Surrogate-model predictions

tetragonal NaMgAs(001) covered by tetragonal YVO₄(110) | surrogate r2SCAN+rVV10 | work of interfacial separation: 0.45 J/m^2
tetragonal CuInTe₂(001) covered by orthorhombic Te₂SO₇(010) | surrogate r2SCAN+rVV10 | work of interfacial separation: 0.36 J/m^2